# Neural-network predictions for real and hypothetical materials (not first-principles results)

Crystal & Space group & Theory & Phonon-limited resistivity at 300 K [μΩ cm] \\
\hline
TaCoSi₂ & Cmcm, orthorhombic & ML-r2SCAN & 30 \\